Properties predicted by machine learning for real and hypothetical materials

Within ML-r²SCAN+rVV10 with HSE06 band edges, the tetragonal Ba4As2O(001)/orthorhombic strontium hydride (100) heterojunction is found to have an Ev(Ba4As2O) - Ev(SrH2) of 1.79 eV.